Properties predicted by machine learning for materials that may not exist

Task: estimate the ML-r2SCAN+rVV10 result for non-crystalline silicon barium titanium boron oxide (Ba/(Si+Ba+Ti+B) = 0.08, Ti/(Si+Ba+Ti+B) = 0.08, B/(Si+Ba+Ti+B) = 0.04) (remark: a learned potential made the glass).
Answer: mass density (ρ) 2.59 g/cm3

Task: estimate the ML-r2SCAN with HSE06 band edges result for Mo on V's site in Cu3VSe4 (space group P-43m) (in the growth that favours it most) (remark: further charges may be stable).
Answer: defect formation energy at mid-gap 0.27 eV

Task: estimate the ML-r2SCAN+rVV10 result for Lu7Zr2P6(0001) surface (space group #162).
Answer: workfunction 3.65 eV

Q: What does ML-hybrid DFT (HSE06) give for Ti8Zn7Pb2O25 (space group #1)?
A: The predicted band-gap energy is 3.87 eV.

Q: What does ML-DFT (r2SCAN) give for Li3Rh (space group #223)?
A: The ρ(300 K) is 21.3 μΩ-cm.

Q: What does ML-DFT (r2SCAN) give for Be on 3C-SiC (100)?
A: The interface energy per unit area is 2.29 J m⁻².

Task: estimate the ML-hybrid DFT (HSE06) result for Sr4Ce3PuN8 (space group R-3m).
Answer: predicted band-gap energy 1.74 eV

Task: estimate the ML-DFT (r2SCAN) result for a-Ta–Ti–Ni (49 at.% Ta, 38 at.% Ti and 13 at.% Ni) (remark: a learned potential made the glass).
Answer: formation energy per atom 0.06 eV/atom

Q: What does ML-DFT (r2SCAN) give for RaSn2Sb2(10-17) surface (space group #166)?
A: The surface energy σ is 0.34 J m⁻².

Task: estimate the ML-r2SCAN+rVV10 result for the Bi2TeO6 (010) (Cmce)/GeSe (100) (Pnma) interface (remark: this method failed a lab check).
Answer: work of separation W_sep 0.77 J m⁻²

Q: What does ML-HSE06+D3 give for IrTh2Br2 (space group #166)?
A: The formation enthalpy is -1.44 eV/atom.

Q: What does ML-DFT (r2SCAN) give for Ga and Nb on each other's sites in Nb4GaC2P (space group P-6m2) (charge: 0)?
A: The formation energy of a close antisite pair is 4.34 eV.